Task: estimate the ML model of a dielectric-dependent hybrid + spin-orbit coupling result for PbZr0.75Sn0.25O3/BaHf0.25Sn0.75O3 on KTa0.75Nb0.25O3(001) (remark: this method failed a lab check).
Answer: Ec(BaHf0.25Sn0.75O3) - Ec(PbZr0.75Sn0.25O3) 0.57 eV

Q: What does an ML model of a dielectric-dependent hybrid + spin-orbit coupling give for the NaTaO3/BaZr0.5Ti0.5O3 heterojunction on a (001) CaZrO3 substrate (remark: this method failed a lab check)?
A: The Ec(BaZr0.5Ti0.5O3) - Ec(NaTaO3) is 0.07 eV.

Q: What does an ML model of a dielectric-dependent hybrid + spin-orbit coupling give for the K0.5Ag0.5NbO3/KTa0.75Nb0.25O3 heterojunction on a (001) LaAlO3 substrate (remark: this method failed a lab check)?
A: The Ec(KTa0.75Nb0.25O3) - Ec(K0.5Ag0.5NbO3) is 0.33 eV.

Q: What does an ML model of a dielectric-dependent hybrid + spin-orbit coupling give for the β-AlGaO3/β-(In0.125Ga0.875)2O3 heterojunction on a (010) β-Al0.75Ga1.25O3 substrate (remark: this method failed a lab check)?
A: The Ec(β-In0.25Ga1.75O3) - Ec(β-AlGaO3) is -1.42 eV.

Q: What does an ML model of a dielectric-dependent hybrid + spin-orbit coupling give for the K0.5Na0.5TaO3/KTaO3 heterojunction on a (001) LaAlO3 substrate (remark: this method failed a lab check)?
A: The Ec(KTaO3) - Ec(K0.5Na0.5TaO3) is -0.21 eV.

Task: estimate the ML model of a dielectric-dependent hybrid + spin-orbit coupling result for K0.5Ag0.5TaO3/BiAl0.25Y0.75O3 on CaZr0.75Hf0.25O3(001) (remark: this method failed a lab check).
Answer: Ec(BiAl0.25Y0.75O3) - Ec(K0.5Ag0.5TaO3) 0.81 eV

Q: What does an ML model of a dielectric-dependent hybrid + spin-orbit coupling give for the KTa0.5Nb0.5O3/Ba0.5Sr0.5TiO3 heterojunction on a (001) SrTiO3 substrate (remark: this method failed a lab check)?
A: The Ec(Ba0.5Sr0.5TiO3) - Ec(KTa0.5Nb0.5O3) is 0.33 eV.

Q: What does an ML model of a dielectric-dependent hybrid + spin-orbit coupling give for the PbZr0.5Ti0.5O3/AgTaO3 heterojunction on a (001) KNbO3 substrate (remark: this method failed a lab check)?
A: The Ec(AgTaO3) - Ec(PbZr0.5Ti0.5O3) is -0.26 eV.

Task: estimate the ML model of a dielectric-dependent hybrid + spin-orbit coupling result for BiGaO3/BiScO3 on SrTiO3(001) (remark: this method failed a lab check).
Answer: Ec(BiScO3) - Ec(BiGaO3) 0.41 eV

Q: What does an ML model of a dielectric-dependent hybrid + spin-orbit coupling give for the β-(Al0.25Ga0.75)2O3/β-(In0.25Ga0.75)2O3 heterojunction on a (001) β-Ga2O3 substrate (remark: this method failed a lab check)?
A: The Ec(β-In0.5Ga1.5O3) - Ec(β-Al0.5Ga1.5O3) is -0.72 eV.

Q: What does an ML model of a dielectric-dependent hybrid + spin-orbit coupling give for the SrSnO3/NaNbO3 heterojunction on a (001) La0.5Bi0.5ScO3 substrate (remark: this method failed a lab check)?
A: The Ec(NaNbO3) - Ec(SrSnO3) is -0.54 eV.

Q: What does an ML model of a dielectric-dependent hybrid + spin-orbit coupling give for the SrTi0.75Ge0.25O3/KTa0.25Nb0.75O3 heterojunction on a (001) KTa0.5Nb0.5O3 substrate (remark: this method failed a lab check)?
A: The Ec(KTa0.25Nb0.75O3) - Ec(SrTi0.75Ge0.25O3) is -0.65 eV.